Surrogate-model predictions

* ZrSiO4 (I41/amd), Br_O–As_O pair: ML-predicted HSE binding energy (positive if they attract) (Fermi level at the valence band's top) -1.22 eV
* tetragonal SrTiO3 (I4/mcm), Ni on Sr's site next to interstitial Co: ML-HSE binding energy (positive if they attract) (Fermi level at the host's own trapped hole's level) 0.73 eV
* wurtzite GaN (P63mc), vacancy of N next to a vacancy of N: estimated HSE binding energy (positive if they attract) (v_N(0) + v_N(0) → v_N–v_N(0)) 1.07 eV
* zinc blende GaAs, Ta_Ga–Mg_Ga pair: ML-estimated HSE binding energy (positive if they attract) (Fermi level at the valence band's top) 0.56 eV
* α-quartz GeO2, C_i–Si_Ge pair: ML-predicted HSE binding energy (positive if they attract) (Fermi level at mid-gap) 0.38 eV
* h-BN (P63/mmc), F on N's site next to Li on B's site: ML-estimated HSE binding energy (positive if they attract) (between neutral defects) 7.18 eV
* β-Ga2O3 (C2/m), Ge on Ga's site next to interstitial Ga: estimated HSE binding energy (positive if they attract) (Ge_Ga(+1) + Ga_i(+3) → Ge_Ga–Ga_i(+4)) -1.07 eV
* monoclinic HfO2 (P21/c), vanadium interstitial paired with a Ni interstitial: surrogate HSE binding energy (positive if they attract) (Ni_i(0) + vanadium_i(0) → Ni_i–vanadium_i(0)) 0.53 eV
* theta-Al2O3 (C2/m), Nb on Al's site next to Si on Al's site: ML-estimated HSE binding energy (positive if they attract) (between neutral defects) 0.83 eV
* diamond cubic Si, P_Si–C_Si pair: ML-estimated HSE binding energy (positive if they attract) (C_Si(0) + P_Si(+1) + 2 e⁻ → C_Si–P_Si(-1)) 0.17 eV
* zinc-blende GaP (F-43m), Be on Ga's site next to W on Ga's site: ML-HSE binding energy (positive if they attract) (Fermi level at the conduction band's bottom) -0.26 eV
* cassiterite (SnO2), Y_Sn–B_Sn pair: surrogate HSE binding energy (positive if they attract) (B_Sn(+1) + Y_Sn(+1) → B_Sn–Y_Sn(+2)) 1.28 eV
* zircon-type HfSiO4, Sb_Hf–Na_Si pair: estimated HSE binding energy (positive if they attract) (Na_Si(-2) + Sb_Hf(+1) → Na_Si–Sb_Hf(-1)) 1.4 eV
* wurtzite AlN (P63mc), Co_i–Zn_Al pair: estimated HSE binding energy (positive if they attract) (Zn_Al(-1) + Co_i(0) → Zn_Al–Co_i(-1)) 0.38 eV
* CuAu-type InGaAs2, Cu_i–Al_In pair, ordered alloy: surrogate HSE binding energy (positive if they attract) (Fermi level at the valence band's top) 0.01 eV
* sinoite (Si2N2O), Co_i–Ge_Si pair: ML-predicted HSE binding energy (positive if they attract) (Ge_Si(0) + Co_i(+1) → Ge_Si–Co_i(+1)) 0.22 eV
* ceria (CeO2) (Fm-3m), vacancy of Ce next to interstitial Fe: ML-predicted HSE binding energy (positive if they attract) (v_Ce(-1) + Fe_i(+3) → v_Ce–Fe_i(+2)) 3.22 eV
* rutile (TiO2), Mn_Ti–Cl_O pair: ML-estimated HSE binding energy (positive if they attract) (Cl_O(+1) + Mn_Ti(0) → Cl_O–Mn_Ti(+1)) 0.07 eV
* 4H-SiC, Se_Si–Be_Si pair: ML-HSE binding energy (positive if they attract) (Be_Si(-1) + Se_Si(+2) → Be_Si–Se_Si(+1)) 1.17 eV
* 2H-WS2 (P63/mmc), Y_W–La_W pair: ML-predicted HSE binding energy (positive if they attract) (La_W(0) + Y_W(0) → La_W–Y_W(0)) 1.24 eV
* A-La2O3, Va_O–Ti_La pair: surrogate HSE binding energy (positive if they attract) (Ti_La(+1) + v_O(+2) → Ti_La–v_O(+3)) 0.43 eV
* cubic Sc2O3, P_Sc–Ca_Sc pair: ML-HSE binding energy (positive if they attract) (Ca_Sc(0) + P_Sc(+2) → Ca_Sc–P_Sc(+2)) 0.67 eV
* HfZrO4 (Pc), Zr_O–Mn_Hf pair, ordered alloy: estimated HSE binding energy (positive if they attract) (between neutral defects) 5.36 eV
* InGaZnO4 (P2/m), Zr_Ga–S_O pair, ordered alloy: surrogate HSE binding energy (positive if they attract) (Fermi level at the valence band's top) -1.28 eV
* C (Fd-3m), F_i–N_C pair: surrogate HSE binding energy (positive if they attract) (N_C(-1) + F_i(-1) → N_C–F_i(-2)) 0.45 eV
* β-Si3N4, O_N–Al_Si pair: ML-predicted HSE binding energy (positive if they attract) (Al_Si(-1) + O_N(-1) → Al_Si–O_N(-2)) -0.38 eV
* m-ZrO2, Fe_i–F_O pair: ML-estimated HSE binding energy (positive if they attract) (F_O(+1) + Fe_i(+3) → F_O–Fe_i(+4)) -0.58 eV
* quartz (SiO2) (P3221), Li_i–C_i pair: ML-HSE binding energy (positive if they attract) (C_i(-2) + Li_i(+1) → C_i–Li_i(-1)) 3.64 eV
* bixbyite In2O3 (Ia-3), Cr_i–Va_In pair: surrogate HSE binding energy (positive if they attract) (v_In(-3) + Cr_i(+2) → v_In–Cr_i(-1)) 4.61 eV
* rhombohedral LaAlO3, Va_O–Lu_La pair: surrogate HSE binding energy (positive if they attract) (Lu_La(0) + v_O(0) → Lu_La–v_O(0)) -0.01 eV
* zinc blende SiGe, O_i–Ag_Ge pair, ordered alloy: ML-HSE binding energy (positive if they attract) (Ag_Ge(0) + O_i(0) → Ag_Ge–O_i(0)) 0.53 eV
* wurtzite BeO, Y_Be–Y_Be pair: ML-estimated HSE binding energy (positive if they attract) (Y_Be(+1) + Y_Be(+1) → Y_Be–Y_Be(+2)) -0.52 eV